# Estimates from a network trained on simulations for possibly hypothetical materials

When the (001) facet of ThGe [No. 63] is calculated with ML-r2SCAN+rVV10, the electron work function is 3.17 eV.
We ran ML-DFT (r2SCAN) on Sr3Os [Pnma] and found that its ħω_p (r²SCAN) is 1.77 eV.
We ran ML-DFT (r2SCAN) on AlIr₃Sc₃ [No. 63] and found that its bulk modulus B is 152 GPa.
We ran an ML model of a dielectric-dependent hybrid + SOC on PbZr0.5Sn0.5O3/BaSnO3 on LaInO3(001) (remark: this method failed a lab check) and found that its VBO (PbZr₀.₅Sn₀.₅O₃ − BaSnO₃) is 1.07 eV.
We ran an ML model of the study of a defect (r2SCAN+rVV10, against HSE06's band edges) on the H interstitial (Hᵢ) in SnIn₂ZnAs₄ [No. 121] (remark: further charges may be stable) and found that its defect formation energy for a midgap Fermi level, minimized over the allowed atomic chemical potentials is 1.38 eV.
We ran an ML model of a dielectric-dependent hybrid + SOC on the interface of KTa₀.₅Sb₀.₅O₃ with SrZr₀.₅Hf₀.₅O₃, (001) orientation, at the in-plane lattice constant of Sr₀.₅Pb₀.₅TiO₃ (remark: this method failed a lab check) and found that its VBO (KTa₀.₅Sb₀.₅O₃ − SrZr₀.₅Hf₀.₅O₃) is -0.27 eV.
When Ca2Pt3AgSi4 [P-4m2] is calculated with ML-DFT (r2SCAN), the shear modulus G is 42.4 GPa.
When amorphous GeAsSeS (atomic ratio Ge:As:Se:S = 14:23:25:38) is calculated with ML-r2SCAN+rVV10 (remark: a learned potential made the glass), the Young modulus is 14.4 GPa.